Q: What does ML-r2SCAN+U give for TiBa2O3F (P4/nmm, no. 129)?
A: The effective mass of electrons along the crystallographic c axis is 3.9 m_0.

Q: What does ML-r2SCAN+rVV10 give for SnCs2As2 (Ibam, no. 72)?
A: The effective mass of electrons along the crystallographic c axis is 0.40 m_0.

Task: estimate the ML-r2SCAN+rVV10 result for LuTlGeS3 (Pmn21, no. 31).
Answer: effective mass of electrons along the crystallographic c axis 0.60 m_0

Q: What does ML-r2SCAN+rVV10 give for AgHTe (Pnnm)?
A: The effective mass of electrons along the crystallographic c axis is 0.34 m_0.

Task: estimate the ML-r2SCAN meta-GGA result for zinc indate (ZnIn2O4) (Imma, no. 74).
Answer: effective mass of electrons along the crystallographic c axis 0.202 m_0

Q: What does ML-r2SCAN meta-GGA give for Sm3BiS6 (Pnnm)?
A: The effective mass of electrons along the crystallographic c axis is 0.50 m_0.

Q: What does ML-r2SCAN+rVV10 give for CaCs2Br2I2 (P-62m, no. 189)?
A: The effective mass of electrons along the crystallographic c axis is 0.46 m_0.

Q: What does ML-r2SCAN+rVV10 give for HfAgKSe2S (Cmcm, no. 63)?
A: The effective mass of electrons along the crystallographic c axis is 1.92 m_0.

Task: estimate the ML-r2SCAN meta-GGA result for TaGd4Sb3Cl4O14 (C2/m, no. 12).
Answer: effective mass of electrons along the crystallographic c axis 1.31 m_0

Q: What does ML-r2SCAN meta-GGA give for NiBiKTeO6 (Pc, no. 7)?
A: The effective mass of electrons along the crystallographic c axis is 1.35 m_0.

Task: estimate the ML-r2SCAN+U result for Sr5Mn3O12F (P63/m).
Answer: effective mass of electrons along the crystallographic c axis 6.0 m_0

Task: estimate the ML-r2SCAN+rVV10 result for Cd10Cs18Fr12O25 (P1, no. 1).
Answer: effective mass of electrons along the crystallographic c axis 0.48 m_0